# Surrogate-model predictions for real and hypothetical materials

We ran ML-r2SCAN+rVV10 on Pt2Te3 (0001)/MgV2O6 (001) (remark: this method failed a lab check) and found that its separation work is 0.31 J/m2.
We ran ML-r2SCAN+U on vanadium(III) oxyfluoride (space group No. 92) and found that its mh* is 7.0 mₑ.
When amorphous Si–B–Zr–Al–O (20.6 at.% Si, 6.6 at.% B, 5.2 at.% Zr, 2.4 at.% Al and 65.2 at.% O) is calculated with ML-r2SCAN+rVV10 (remark: a learned potential made the glass), the volumetric mass density is 2.61 g/cm3.
When amorphous SiO2/HfO2 with a mixed-oxide dipole layer (75% Gd, 25% Pb) is calculated with ML-r2SCAN (remark: a learned potential made the glass; this method failed a lab check; the HfO2 is largely crystalline), the Vth shift is -0.594 V.